Values estimated by a neural network for real and hypothetical materials:

ML-r2SCAN meta-GGA run on K7LiSi12P12 (P1, triclinic) finished: hole mass = 3 m_e
ML-r2SCAN+rVV10 with HSE06 band edges run on ScIrSe3 (Pnma, orthorhombic), iridium-site palladium (remark: further charges may be stable) finished: transition level above valence band (0/-1) = 0.5 eV